{"formula": "rhombohedral Br6In2V", "sg": "R3", "xc": "ML-r2SCAN+U+rVV10", "hole effective mass [m₀]": 7.8}
{"formula": "InGaTe2", "sg": "Pbca", "xc": "ML-r2SCAN+rVV10", "hole effective mass [m₀]": 0.53}
{"formula": "hexagonal Ga6Sb3Se6Y", "sg": "P6_3mc", "xc": "ML-r2SCAN+rVV10", "hole effective mass [m₀]": 0.51}
{"formula": "orthorhombic BGaO4Sr", "sg": "Pccn", "xc": "ML-DFT (r2SCAN)", "hole effective mass [m₀]": 6.9}
{"formula": "Sr2IrTaO6", "sg": "C2/m", "xc": "ML-r2SCAN+rVV10", "hole effective mass [m₀]": 2.12}
{"formula": "monoclinic F6Na3Tl", "sg": "P2_1/c", "xc": "ML-r2SCAN+rVV10, averaged at 300 K", "direction-averaged hole mass [m₀]": 11.9}
{"formula": "monoclinic AcCa2NaS4", "sg": "P2/m", "xc": "ML-r2SCAN+rVV10", "hole effective mass [m₀]": 1.34}
{"formula": "monoclinic H4Mn2O16S3Te", "sg": "P2_1/m", "xc": "ML-r2SCAN+U", "hole effective mass [m₀]": 10.0}
{"formula": "orthorhombic C5H8LiNO4", "sg": "P2_12_12_1", "xc": "ML-r2SCAN+rVV10", "hole effective mass [m₀]": 8.7}
{"formula": "monoclinic Au3Fe4O18PbTe4", "sg": "P2_1/m", "xc": "ML-r2SCAN+U", "hole effective mass [m₀]": 5.0}
{"formula": "tetragonal Ca3Cd2SeTe4", "sg": "I-42m", "xc": "ML-r2SCAN+rVV10", "hole effective mass [m₀]": 1.21}
{"formula": "Ag3Br2Cl", "sg": "P3m1", "xc": "ML-r2SCAN+rVV10", "hole effective mass [m₀]": 1.52}